Rough figures, taken from calculations and perturbed at random.

If approximate DFT-r2SCAN is used for the interface between crystalline Pt3W and a-HfO2, interfacial oxygen 4.5 nm⁻² (remark: a learned potential made the glass), the resulting rigid work of separation is about 2.5 J m⁻².
In the case of the interface between crystalline AlIr and a-HfO2 (remark: a learned potential made the glass), the rigid work of separation from approximate DFT-r2SCAN is about 3.4 J m⁻².
With the approximate DFT-r2SCAN functional, the rigid work of separation for the interface between crystalline tungsten and a-HfO2, interfacial oxygen 4.5 nm⁻² (remark: a learned potential made the glass) works out to about 3.11 J m⁻².
Note that the approximate r2SCAN+rVV10 unrelaxed W_sep for monolayer MoTe2 on Ti(11-20) (remark: the sheet didn't stay whole) is about 2.30 J m⁻².
Method: approximate DFT-r2SCAN; property: rigid work of separation; structure: the interface between crystalline NbZr and a-ZrO2, interfacial oxygen 4.5 nm⁻² (remark: a learned potential made the glass); value: 3.37 J m⁻².
